Machine-learning estimates, not calculations

According to estimated HSE, Fe on Al's site next to interstitial F in α-Al2O3 (R-3c) has a pairing energy (positive means attraction) for neutral defects of 0.66 eV.
At the ML-estimated HSE level, Ca on Ga's site next to Si on N's site in wurtzite GaN (P63mc) shows a pairing energy (positive means attraction) for neutral defects of 1.21 eV.